- InGaP (No. 62): ML-r2SCAN+rVV10 reflectivity (633 nm) 54.5 %
- SrRu2F6 (No. 14): ML-r2SCAN+rVV10 net magnetic moment μ 0.001 μB/atom